InGaAs (In content 75%)/ZnMgSe (Zn content 31.25%) heterojunction, pseudomorphic on GaSb(001) by ML-HSE06 + SOC (remark: this method failed a lab check) -> CBM of Zn₀.₃₁₂₅Mg₀.₆₈₇₅Se relative to In₀.₇₅Ga₀.₂₅As 1.1 eV
In₀.₈₁₂₅Ga₀.₁₈₇₅As₀.₈₇₅Sb₀.₁₂₅/In₀.₉₃₇₅Al₀.₀₆₂₅As₀.₈₇₅P₀.₁₂₅ heterojunction, pseudomorphic on GaSb(110) by ML-HSE06 + SOC (remark: this method failed a lab check) -> CBM of In₀.₉₃₇₅Al₀.₀₆₂₅As₀.₈₇₅P₀.₁₂₅ relative to In₀.₈₁₂₅Ga₀.₁₈₇₅As₀.₈₇₅Sb₀.₁₂₅ 0.1 eV
InGaAs (In content 43.75%)/In₀.₂₅Al₀.₇₅As₀.₁₈₇₅Sb₀.₈₁₂₅ heterojunction, pseudomorphic on CdSe(001) by ML-HSE06 + SOC (remark: this method failed a lab check) -> CBM of In₀.₂₅Al₀.₇₅As₀.₁₈₇₅Sb₀.₈₁₂₅ relative to In₀.₄₃₇₅Ga₀.₅₆₂₅As 1.3 eV
ZnSTe (Te content 62.5%)/InP heterojunction, pseudomorphic on InAs(001) by ML-HSE06 + SOC (remark: this method failed a lab check) -> CBM of InP relative to ZnS₀.₃₇₅Te₀.₆₂₅ -0.6 eV
In0.25Ga0.75As/In0.1875Al0.8125As on AlAs0.4375Sb0.5625(001) by ML-HSE06 + SOC (remark: this method failed a lab check) -> CBM of In₀.₁₈₇₅Al₀.₈₁₂₅As relative to In₀.₂₅Ga₀.₇₅As 0.7 eV
MgZnO (Mg content 18.75%)/InGaN (In content 12.5%) heterojunction, pseudomorphic on GaN(0001) by ML-HSE06 + SOC (remark: this method failed a lab check) -> CBM of In₀.₁₂₅Ga₀.₈₇₅N relative to Mg₀.₁₈₇₅Zn₀.₈₁₂₅O -0.3 eV
InP/AlGaAs (Al content 81.25%) heterojunction, pseudomorphic on InP(001) by ML-HSE06 + SOC (remark: this method failed a lab check) -> CBM of Al₀.₈₁₂₅Ga₀.₁₈₇₅As relative to InP 0.4 eV
InGaAs (In content 75%)/In₀.₃₁₂₅Ga₀.₆₈₇₅As₀.₅P₀.₅ heterojunction, pseudomorphic on GaAs(001) by ML-HSE06 + SOC (remark: this method failed a lab check) -> CBM of In₀.₃₁₂₅Ga₀.₆₈₇₅As₀.₅P₀.₅ relative to In₀.₇₅Ga₀.₂₅As 0.5 eV
Al0.9375Ga0.0625As0.3125P0.6875/AlAs0.9375Sb0.0625 on In0.8125Al0.1875As(001) by ML-HSE06 + SOC (remark: this method failed a lab check) -> CBM of AlAs₀.₉₃₇₅Sb₀.₀₆₂₅ relative to Al₀.₉₃₇₅Ga₀.₀₆₂₅As₀.₃₁₂₅P₀.₆₈₇₅ 0.3 eV
AlGaAs (Al content 50%)/Al₀.₈₇₅Ga₀.₁₂₅As₀.₈₁₂₅Sb₀.₁₈₇₅ heterojunction, pseudomorphic on GaAs(001) by ML-HSE06 + SOC (remark: this method failed a lab check) -> CBM of Al₀.₈₇₅Ga₀.₁₂₅As₀.₈₁₂₅Sb₀.₁₈₇₅ relative to Al₀.₅Ga₀.₅As -0.3 eV
InAlP (In content 87.5%)/InGaP (In content 81.25%) heterojunction, pseudomorphic on InP(001) by ML-HSE06 + SOC (remark: this method failed a lab check) -> CBM of In₀.₈₁₂₅Ga₀.₁₈₇₅P relative to In₀.₈₇₅Al₀.₁₂₅P -0.1 eV
AlAs/Al0.5625Ga0.4375As0.75P0.25 on GaAs(110) by ML-HSE06 + SOC (remark: this method failed a lab check) -> CBM of Al₀.₅₆₂₅Ga₀.₄₃₇₅As₀.₇₅P₀.₂₅ relative to AlAs 0.2 eV